Approximate values: calculated results with some random noise added.

For a system consisting of the H–Al complex (H_i–Al_Zr) in m-zirconia, the approximate HSE06 pair binding energy (energy cost of separating the pair) for (Al_Zr-H_i)^{•} from Al_Zr^{×} + H_i^{•} is about 0.51 eV.
This section concerns F on O's site next to Mg on Ti's site in anatase TiO2 (I41/amd) (remark: the host may rearrange around F_O–Mg_Ti(+1)), whose metastable Ec − ε(+/0) in approximate HSE06 is about 2.25 eV.
What does approximate HSE06 give for the Ec − ε(2+/0) of As on Ge's site next to F on O's site in rutile GeO2 (P42/mnm)? 0.86 eV.
Applied to the In0.25Ga0.75As/GaAs(001) heterojunction, approximate r2SCAN gives the conduction-band edge of In0.25Ga0.75As above that of GaAs as -0.24 eV.
The barrier to migration along the (0 0 1) plane obtained with approximate HSE06 for diffusion of Ga-site Al via Ga vacancies in GaN (gallium nitride) (P6_3mc, No. 186, wurtzite, q = -3) is 2.5 eV.
We consider hexagonal CuS(0001) on top of fcc Co(111), for which the approximate r2SCAN+rVV10 work of separation (WoS) is about 2.89 J/m².
The approximate r2SCAN functional places the diffusional activation energy for diffusion of Ta-site Mn via Ta vacancies in Ta (tantalum) (Im-3m, No. 229, bcc) at 3.93 eV.
We report the approximate HSE06 pair binding energy (energy cost of separating the pair) for (B_Al-Ga_Al)^{×} from B_Al^{×} + Ga_Al^{×} for the Ga–B complex (Ga_Al–B_Al) in 2H-aluminum nitride as 0.00 eV.
Q: What is the approximate PBE0 ε(3−/4−) − Ev for Si on Hf's site next to Ti on Hf's site in HfSiO4 (I41/amd) (remark: Si_Hf–Ti_Hf(-4) may not be converged)? A: about 7.69 eV.
At the approximate HSE06 level, the pair binding energy (energy cost of separating the pair) for (Zn_Ga-V_As)^{×} from Zn_Ga′ + V_As^{•} for the vacancy–Zn complex (V_As–Zn_Ga) in CuAu-I ordered GaInAs2 (ordered alloy) is about 0.79 eV.
System: Al in Ir at 550 K; functional: approximate r2SCAN; segregation energy at the most favourable site: about -0.98 eV.
Checked the approximate r2SCAN lowest energy found at a separation of 4.54 Å relative to the nearest-neighbor pair (charge state -4) for Ba on Hf's site next to Mg on Hf's site in monoclinic HfO2 (P21/c) and got 0.12 eV.
This section concerns the H–O complex (H_i–O_N) in sinoite (disilicon dinitride oxide) (remark: the host may rearrange around O_N–H_i(-2)), whose ε(0/2−) − Ev in approximate r2SCAN is about 5.11 eV.
At the approximate r2SCAN level, the GB segregation free energy for Y in Al at 600 K is about -0.8 eV.
Turning to interstitial H next to interstitial N in wurtzite AlN (P63mc), the approximate HSE06 metastable ε(−/2−) − Ev amounts to about 3.1 eV.
We report the approximate r2SCAN+rVV10 work of separation (WoS) for orthorhombic NiSi(001) on top of rhombohedral Ni3Se2(01-12) as about 1.9 J/m².
